tetragonal CdGe2Na2Se6 in I4/mcm, at 300 K by ML-r2SCAN+rVV10 => isotopically pure lattice thermal conductivity 0.71 W/(m K)
amorphous zirconium lanthanum tantalum oxide (La/(Zr+La+Ta) = 0.32, Ta/(Zr+La+Ta) = 0.2) by ML-r2SCAN+rVV10 (remark: a learned potential made the glass) => formation energy -3.61 eV/atom
trigonal CaLa3Pd24Ti6Zr2 in P-3m1 by ML-r2SCAN => resistivity at 300 K 45.0 μΩ cm
rhombohedral Ba2Ga15Ir6Sr in R3c by ML-r2SCAN => bulk modulus 104 GPa
orthorhombic CuRuY in Cmcm by ML-r2SCAN => plasma frequency 3.81 eV
rhombohedral B3GeRu4Y2 in R-3m by ML-r2SCAN => plasma frequency 3.34 eV
monoclinic Ag2S4Tl2U in C2/m, neutral S-site vacancy, S-rich by ML-r2SCAN+rVV10 => formation energy 2.47 eV
NiGe (011) (MnP type) covered by NiAl (110) by ML-r2SCAN+rVV10 (remark: this method failed a lab check) => work of separation 2.36 J/m²
rhombohedral Bi (bismuth) in R-3m, dilute Rh impurity by ML-r2SCAN+rVV10 => heat of solution from its element 1.18 eV
amorphous HfZrGeLaON (19.2 at.% Hf, 8.4 at.% Zr, 5.9 at.% Ge, 1.4 at.% La, 56.6 at.% O and 8.5 at.% N) by ML-r2SCAN (remark: a learned potential made the glass) => static dielectric constant 19.7
ZrCo4B4 in P42/n, (100) surface by ML-RPBE => adsorption energy of H by RPBE -0.53 eV
Sr3MgV13O18 in P1 by ML-r2SCAN+rVV10 => bulk modulus 162 GPa
Im-3m W (110)/R-3 NaBiO3 (0001) stack by ML-r2SCAN+rVV10 (remark: this method failed a lab check) => work of separation 5.01 J/m²
monoclinic BaFe2Se3 in Pm, at 300 K by ML-r2SCAN+rVV10 => isotopically pure lattice thermal conductivity 0.56 W/(m K)
orthorhombic As4In4Te5Zn5 in Cmc2_1 by ML-r2SCAN+rVV10 => electron effective mass 0.079 m_e
orthorhombic Ag2S4SnTe in Pmn2_1, Al dopant on a Sn site by ML-HSE06 (remark: further charges may be stable) => transition level above valence band (0/-1) 0.11 eV
tetragonal Ni2PdSc5 in I4/mcm by ML-r2SCAN => estimated band gap 0.00 eV
a-Si0.8Pa0.2O2.1 gate dielectric on GaN by ML-r2SCAN with hybrid band edges (remark: a learned potential made the glass; this method failed a lab check) => electron barrier 2.84 eV
amorphous Si-Ge-Te (31 at.% Ge and 30 at.% Te, balance Si) by ML-r2SCAN (remark: a learned potential made the glass) => static dielectric constant 18.3
tetragonal Ga2IrRuSr in I-4m2 by ML-r2SCAN => bulk modulus 87 GPa
triclinic I15Nb5Po3Te2 in P1 by ML-r2SCAN+rVV10 => shear modulus 9.0 GPa
hexagonal Hg2S8Ti3 in P6_3mc, F dopant on a S site by ML-r2SCAN with HSE06 band edges (remark: further charges may be stable) => transition level above valence band (+1/0) 1.00 eV
triclinic S4SbTa in P-1 by ML-r2SCAN => electronic permittivity by r2SCAN 9.8
TiPt8/diamond (111) interface by ML-r2SCAN with HSE06 band edges (remark: this method failed a lab check) => electron barrier 4.28 eV